Surrogate-model predictions for possibly hypothetical materials

* CoAl(110) bonded to Pb-terminated PbTiO$_3$(100): ML-r²SCAN+rVV10 with HSE06 band edges n-SBH 1.13 eV
* Hg$_3$CdS$_4$ (space group Pmn2$_1$), V$_{\mathrm{Hg}}$ center, under the most favorable growth conditions for the defect: ML-r²SCAN+rVV10 with HSE06 band edges (remark: further charges may be stable) defect formation enthalpy with the Fermi energy at midgap 1.62 eV